Estimates for ideal, clean interfaces

Compound	Functional	Remark	Work of separation [J/m²]
Pt3Ge2(100)/PbTi3O7(101) interface	ML-predicted r2SCAN+rVV10	this method failed a lab check: work of separation	0.8
W(110)/CaTiO3(001) (orthorhombic perovskite type) stack	ML-predicted r2SCAN+rVV10	this method failed a lab check: a work of adhesion's change between two substrates	1.9
TmAu(110)/ZrSi2(021) interface	ML-predicted r2SCAN+rVV10	-	2.5
CuZn(110)/WO3(−101) (monoclinic tungsten trioxide type) stack	ML-predicted r2SCAN+rVV10	this method failed a lab check: a work of adhesion's change between two substrates	0.8
Ir3Si4(100)/BaO(100) interface	ML-predicted r2SCAN+rVV10	this method failed a lab check: work of separation	1.2
Pmmn Cu3Al(001) on I4/mcm Co2B(101)	ML-predicted r2SCAN+rVV10	-	3.4
CoCr2O4(100)/ZnIn2Se4(001) interface	ML-predicted r2SCAN+rVV10	-	1.3
HfMo2(110)/VIr3(110) interface	ML-predicted r2SCAN+rVV10	-	6.4
P63/mmc Hf3Al3C5(0001) on Cmcm V2B3(010)	ML-predicted r2SCAN+rVV10	-	3.6
PdGa(110)/SrHg(111) interface	ML-predicted r2SCAN+rVV10	-	1.9
Nb3B4(001)/NiSi(001) interface	ML-predicted r2SCAN+rVV10	-	4.1
Fm-3m Co2MnSi(111) on Cmcm AgCuS(010)	ML-predicted r2SCAN+rVV10	this method failed a lab check: work of separation	2.5
TaB2(10-11)/LaBi(100) interface	ML-predicted r2SCAN+rVV10	-	1.5
KErTe2(10-11)/BaI2(101) interface	ML-predicted r2SCAN+rVV10	-	0.5
BaS(100)/monoclinic BiVO4(010) interface	ML-predicted r2SCAN+rVV10	-	0.6
P4/mmm FePt(100) on R-3m Th3N4(0001)	ML-predicted r2SCAN+rVV10	this method failed a lab check: work of separation	2.5